Pb3PtBa2 (Fmmm, No. 69); ML-r²SCAN; interband contribution to ε2 at 0.75 eV: 23.1
Ag28GaIn3F48 (R-3, No. 148); ML-r²SCAN+U; resistivity–mean free path product along the worst axis: 203 ×10⁻¹⁶ Ω m²
Ca5YMg4 (Pmmm); ML-r²SCAN; reflectivity (650 nm): 64.8 %
Au6Ir4Ga10Al15Tb5 (Pmn2_1, No. 31); ML-r²SCAN; elastic tensor component C66: 65.5 GPa